Estimated by a model fitted to DFT

beta-Si3N4 (P63/m), C_Si substitutional defect and a single Cr interstitial on neighbouring sites by estimated HSE06 => binding energy (positive if they attract) (C_Si(0) + Cr_i(+1) → C_Si–Cr_i(+1)) 1.64 eV
HfZrO4 (Pc), B_Hf-Ti_Hf pair, an ordered alloy by ML-HSE06 (remark: shallow levels aren't counted) => +2/+1 thermodynamic level (from VBM) 0.61 eV
4H-SiC (P63mc), Se at a Si site beside Ag replacing a C atom by estimated HSE06 => complex binding energy for total charge -2 2.57 eV
wurtzite ZnO (P63mc), beryllium replacing a zinc atom next to a N_O substitution by ML-HSE06 => binding energy (attraction positive) for Be_Zn(+1) + N_O(+3) → Be_Zn–N_O(+4) 1.03 eV
HfO2 (Pca21), Se_O + V_O complex in charge state -2, polar orthorhombic by ML-estimated r2SCAN => hopping barrier for long-range diffusion 3.37 eV
SiO2 (P3221), Br_i, q = +1, α-quartz by ML-predicted HSE06 => migration barrier 0.42 eV
BN (F-43m), Mn_B substitutional defect adjacent to the Ge_B substitutional defect by estimated HSE06 => binding energy when E_F lies at mid-gap 0.68 eV
wurtzite GaN (P63mc), N in place of one Ga atom beside an As_N substitution by ML-estimated HSE06 (remark: shallow levels aren't counted) => transition level above valence band (+1/0) 1.66 eV